Predictions of a model fitted to DFT for materials that may not exist:

Formula & Method & Valence band offset ΔE_v (positive if lower in FeSi) [eV] \\
\hline
cubic FeSi(110) covered by cubic MgAl2O4(100) & ML-r2SCAN+rVV10 with HSE06 band edges & -3.76 \\